Cr(110) on a C-terminated Ti3AlC(111) substrate
functional: ML-r2SCAN+rVV10
remark: this method failed a lab check
work of adhesion (capped at twice the metal surface energy): 4.92 J/m^2

In(101) on Ta-ended Ta2N(0001) (ε-Fe2N structure)
functional: ML-r2SCAN+rVV10
remark: this method failed a lab check
work of adhesion (capped at twice the metal surface energy): 1.03 J/m^2

Cu3Au(111) on a B-terminated TiB2(0001) substrate
functional: ML-r2SCAN+rVV10
remark: this method failed a lab check
work of adhesion (capped at twice the metal surface energy): 3.38 J/m^2

Re(0001) on a Ti-terminated Ti5Si3(0001) substrate
functional: ML-r2SCAN+rVV10
remark: this method failed a lab check
work of adhesion (capped at twice the metal surface energy): 3.85 J/m^2